ML-r2SCAN+rVV10 gives Zn₂SeS in Pna2₁, orthorhombic a compression modulus of 74 GPa. ML-r2SCAN+rVV10 with HSE06 band edges predicts that single-layer Bi₂Te₃ contacted by NiTe₂ (remark: this method failed a lab check) has a Schottky barrier Φn of -0.44 eV. ML-r2SCAN+rVV10 gives an In (101) coating on orthorhombic perovskite-type LaScO₃ (001) (remark: this method failed a lab check) a work of separation of 0.75 J/m2. an ML model of the study of a defect (r2SCAN, against HSE06's band edges) predicts that Si on the Sn site in Mg₂SnGeP₄ in I4̄, tetragonal (remark: further charges may be stable) has a ΔHf of the defect at EF = E_VBM + Eg/2 in its most favorable growth limit of 0.21 eV.